Estimates, from a fitted model

For each compound: ML-estimated zero-frequency dielectric constant; ML-estimated volume per atom [Å³]; ML-estimated formation enthalpy [eV/atom]
Nb₄Ti₅Mg₃La₆O₃₂: 34 12.44 -3.39
Ba2Sb2O7: 15 14.68 -2.40
germanium(II) oxide: 14 15.04 -1.41
BaSb₂B₂O₉: 9 12.82 -2.31
ZrCaSi₃O₉: 8 12.88 -3.36
GaCrBaO₄: 11 14.47 -2.63
NiCeO₃ [Pnma]: 21 11.69 -2.69
Bi₂AlBr₉: 9 34.4 -0.92
Ca2CuI2O2: 9 21.7 -2.05
Sb₁.₂₇As₀.₇₃O₃: 11 16.42 -1.44
Si₀.₉₉Al₀.₀₁O₂: 4.5 13.16 -3.15
PtCaBa₃O₆: 14 16.08 -2.52
MnCl₂O₆: 5.7 15.40 -0.40
Y₀.₂₄VBi₀.₇₆O₄ [I4₁/amd]: 32 13.98 -2.23
Er₀.₉₉Sr₀.₀₁PdO₃: 15 11.73 -2.31
Sr₃O₄: 13 16.31 -2.72
CsCuRe3O12: 7.6 16.67 -1.66
GaMgAsO₅: 7.8 12.15 -2.21
Sr2CuGe2O7: 9 14.81 -2.33
BaLi₂O₂: 18 13.86 -2.39
Ta₄Nd₂K₆Br₂O₁₅: 21 17.44 -2.91
FeV₂TaBa₂O₁₁: 17 14.59 -2.79
Cs₂TePtC₄H₂N₄ [P6₁]: 6.3 20.7 -0.18
Ta₄CuO₁₁: 30 11.24 -2.82
Na₁₂Al₂Cu₃O₁₂: 7.9 13.12 -1.81
BiSrBr₂N: 21 26.1 -1.16
NI: 6.3 27.8 0.57
YbScO3: 23 12.00 -3.84
CuHo₂O₄: 17 12.24 -3.04
CdN2: 11 15.10 0.29
PbSn₀.₅₄Ti₀.₄₆O₃: 799 13.15 -2.02
YMnAgWO8: 15 12.64 -2.09